# Predictions of a model fitted to DFT for known or invented materials

[an ML model of a dielectric-dependent hybrid + spin-orbit coupling] LaYO₃/LaGaO₃ heterojunction (substrate: Ba₀.₅Pb₀.₅TiO₃(001)) (remark: this method failed a lab check): band offset CBM(LaGaO₃) − CBM(LaYO₃) = -1.4 eV
[ML-HSE06] HfTiV₄ [R3m]: predicted band-gap energy = 0.0 eV
[ML-r2SCAN] Y3Ir2Ga9 [Immm]: intraband plasma frequency = 3.1 eV
[ML-r2SCAN] BaCa₂MoN₄ [Pmn2₁]: shear modulus of elasticity = 26 GPa